Machine-learning estimates for possibly hypothetical materials

compound, symmetry, case, functional, remark, result
TaN(100) [Fm3̄m]/LaCuO₂(112̄0) [R3̄m] interface, -, -, ML-r2SCAN+rVV10, this method failed a lab check, interfacial work of separation 1.34 J/m2
Hg₀.₂₅Cd₀.₅Mg₀.₂₅S₀.₅Se₀.₃₇₅Te₀.₁₂₅–InAs heterointerface grown on ZnTe(001), -, -, ML-HSE06 + SOC, this method failed a lab check, valence band lineup (Hg₀.₂₅Cd₀.₅Mg₀.₂₅S₀.₅Se₀.₃₇₅Te₀.₁₂₅ measured from InAs) -0.73 eV
SrZr4(AsO4)6, R-3, F on O's site, ML-HSE06 hybrid DFT, further charges may be stable, (+1/0) level relative to the valence band maximum 3.68 eV
monoclinic Ge₂SiAs₃, C2/m, Sn substituting for As, ML-HSE06 hybrid DFT, further charges may be stable, (+1/0) level relative to the valence band maximum 0.01 eV
hexagonal Ti₃Fe₆Ni₁₅O₄₃, P6₄22, -, ML-HSE06 hybrid DFT, -, electronic dielectric constant 8.00
orthorhombic Nb₃Cd₄Ge₄, Immm, (121) surface plane, ML-r2SCAN meta-GGA, -, vacuum work function 4.30 eV
Ba6La4In5Sb5, P1, (010) surface, ML-r2SCAN+rVV10, -, surface energy σ 0.66 J/m2
tetragonal FeGa₄, I4/m, (121) surface plane, ML-RPBE, -, DFT (RPBE) adsorption energy for H* 0.00 eV
tetragonal MgAl₂Se₄, I4̄2m, -, ML-r2SCAN+rVV10, -, bulk modulus B 42.6 GPa
Zr, P63/mmc, dilute Ru solute, ML-r2SCAN meta-GGA, -, enthalpy of solution from the pure element 0.43 eV
PdPtSe2S2N4, R3, "interstitial H, in the growth that favours it most", ML-r2SCAN+rVV10 with HSE06 band edges, further charges may be stable, energy of defect formation with the Fermi level at the gap centre 0.85 eV
trigonal AcFeTeO₆, P3̄1c, -, ML-HSE06 hybrid DFT, -, electronic dielectric constant 3.76
V₃Si(110) [Pm3̄n]/AlGaAs₂(112) [P4̄m2] [zincblende (110)] interface, -, -, ML-r2SCAN+rVV10, this method failed a lab check, interfacial work of separation 3.30 J/m2
amorphous Te68Zr32 oxide, -, -, ML-r2SCAN meta-GGA, a learned potential made the glass, static dielectric constant 18.7
CoSbP, Pbca, (001) surface, an ML model of the study of adsorption in HSE06 (starting from r2SCAN+rVV10's structures), -, oxygen adsorption energy calculated with the HSE06 hybrid functional 0.83 eV
ZrO₂(100) [Pca2₁]/Ag₃AsS₄(010) [Pmn2₁] interface, -, -, ML-r2SCAN+rVV10, this method failed a lab check, interfacial work of separation 0.58 J/m2
trigonal Na₂Cr₂O₇, P3̄, -, ML-DD-RSH-CAM with spin-orbit coupling, -, estimated band-gap energy 6.09 eV
trigonal HgN₂, P3̄m1, -, ML-r2SCAN+rVV10, without LO-TO splitting, highest phonon wavenumber at q = 0 (without LO–TO splitting) 2362 1/cm
LiNbWO6, R3, -, ML-r2SCAN meta-GGA, -, ε(0) 35.9
Hf(0001) bonded to SnO(001) (litharge type), -, -, ML-r2SCAN+rVV10 with HSE06 band edges, -, electron Schottky barrier -0.19 eV
tetragonal BeInAlS₄, I4̄, -, ML-r2SCAN meta-GGA, -, "isotopically pure average lattice thermal conductivity at 300 K (r2SCAN, BTE) 11.7 W/m-K"
tetragonal TmTi₂Pd₉, P4/mmm, -, ML-r2SCAN meta-GGA, -, unscreened plasma frequency 3.00 eV
monoclinic Cs₂Ta₃Br₉, C2/m, (201̄) surface plane, ML-r2SCAN+rVV10, -, ionization potential 4.46 eV
YSi/CdTe(110) stack, -, -, ML-r2SCAN meta-GGA, -, specific interfacial energy -0.27 J/m2
PdSi/BeTe(001) stack, -, -, ML-r2SCAN meta-GGA, -, specific interfacial energy 0.91 J/m2
amorphous Si₀.₄₆Ta₀.₃₃Al₀.₁₅Sc₀.₀₆O₂.₀₆, -, -, an ML model of a learned potential, -, ρ 4.01 g/cc
bilayer Pb2H2Se5, -, -, ML-r2SCAN+rVV10, this method failed a lab check, work of adhesion 0.319 J/m2
Na3Mg3FeCo3F21, P-31c, -, ML-HSE06 hybrid DFT, -, estimated band-gap energy 4.32 eV
Fm-3m CaF2(111) on R-3m Bi2Se3(0001), -, -, ML-r2SCAN+rVV10 with HSE06 band edges, -, valence band lineup (CaF₂ measured from Bi₂Se₃) -3.78 eV
monoclinic Zn₂InAsF₁₂, P2/c, -, ML-r2SCAN+U, -, shear modulus μ 24.0 GPa
trigonal LaGaIrO₆, P3̄1c, "Ga–Ir antisite pair, charge: 0", ML-r2SCAN meta-GGA, -, close anti-site pair energy 1.03 eV
tetragonal NaMn₆N₉, I4/mmm, -, "ML-r2SCAN, quasi-harmonic to first order", -, direction-averaged linear expansion coefficient αL(300 K) computed with the r2SCAN functional 10.1 10⁻⁶/K